Machine-learning estimates, not calculations

ML-estimated r2SCAN+rVV10 run on Pm-3m LaPb3(100) on Fm-3m Ir(111) finished: interfacial work of separation = 3.23 J m-2
ML-estimated r2SCAN+rVV10 run on Li (110) deposited on Sc-ended ScB2 (11−21) (remark: this method has passed no lab check, and failed one on pairs that react) finished: interfacial work of separation = 1.51 J m-2
ML-estimated r2SCAN+rVV10 run on P4/mcc NbTe4(100) on Imma BaAg2(011) finished: interfacial work of separation = 1.15 J m-2
ML-estimated r2SCAN+rVV10 run on hexagonal WC (10-10) on a hexagonal WSe2 (0001) substrate (remark: this method failed a lab check: work of separation) finished: interfacial work of separation = 0.47 J m-2
ML-estimated r2SCAN+rVV10 run on orthorhombic Ca2SiO4 (010) on a monoclinic Cu2SiS3 (010) substrate finished: interfacial work of separation = 1.15 J m-2
ML-estimated r2SCAN+rVV10 run on tetragonal OsAl2 (110) on a rhombohedral BaNiF6 (11-20) substrate finished: interfacial work of separation = 2.03 J m-2
ML-estimated r2SCAN+rVV10 run on tetragonal CuMnAs (001) on a cubic Nb (100) substrate finished: interfacial work of separation = 3.63 J m-2
ML-estimated r2SCAN+rVV10 run on monoclinic TaS3 (10-2) on a cubic VTc (100) substrate finished: interfacial work of separation = 3.12 J m-2
ML-estimated r2SCAN+rVV10 run on orthorhombic MgB7 (011) on a cubic CsAu (110) substrate finished: interfacial work of separation = 1.22 J m-2
ML-estimated r2SCAN+rVV10 run on cubic Cs2PtCl6 (111) on a rhombohedral InSe (0001) substrate finished: interfacial work of separation = 0.19 J m-2
ML-estimated r2SCAN+rVV10 run on P-31c Ti3O(0001) on P-3m1 CaMg2As2(0001) (remark: this method failed a lab check: work of separation) finished: interfacial work of separation = 1.7 J m-2
ML-estimated r2SCAN+rVV10 run on tetragonal PtS (100) on a rhombohedral Sr2NI (0001) substrate finished: interfacial work of separation = 0.51 J m-2
ML-estimated r2SCAN+rVV10 run on hexagonal Zr (10-11) on a cubic Co2FeAl (110) substrate finished: interfacial work of separation = 4.05 J m-2
ML-estimated r2SCAN+rVV10 run on hexagonal WC (10-11) on a cubic Co2MnSi (110) substrate finished: interfacial work of separation = 4.1 J m-2
ML-estimated r2SCAN+rVV10 run on hexagonal Na3Sb (0001) on a hexagonal CdBr2 (0001) [4H polytype] substrate finished: interfacial work of separation = 0.31 J m-2
ML-estimated r2SCAN+rVV10 run on hexagonal YSi2 (10-10) on a cubic Rb3AuO (110) substrate (remark: this method failed a lab check: work of separation) finished: interfacial work of separation = 0.37 J m-2